Estimates, from a fitted model

For each compound: ML-estimated bandgap [eV]; ML-estimated thermal conductivity [W/(m K)]
Y3BTeS0.8O8.2 | 3.56 1.68
Rb3Nd0.9Sb0.1I6 | 3.00 0.457
RhPSe3 (R-3) | 1.24 5.2
Cs2Ce0.1Sn3Sb1.9S10 | 2.25 0.63
Sm3Fe(SO)3 | 1.35 2.16
K0.94Rb0.06Zn4B3O9 | 2.39 3.64
K3RbTi3O8 | 3.79 1.95
RbZn4In5Se12 | 1.97 1.35